{"formula": "monoclinic SrSiN2", "sg": "P2_1/c", "xc": "ML-DFT (r2SCAN)", "α_V/3 at 300 K [ppm/K]": 7.7}